Compound, Symmetry, Functional, Shear modulus [GPa]
Y2Zr4C3N3, R3m, ML-r2SCAN, 163